Estimates for ideal, clean interfaces

## Ti(10-10) [P63/mmc]/BiOI(001) [P4/nmm] stack
ML-estimated r2SCAN+rVV10 results
remark: this method failed a lab check: work of separation
ideal work of separation (W_sep): 0.98 J m⁻²

## ZrW2(100) [Fd-3m]/Si(111) [Fd-3m] stack
ML-estimated r2SCAN+rVV10 results
remark: this method failed a lab check: work of separation
ideal work of separation (W_sep): 4.54 J m⁻²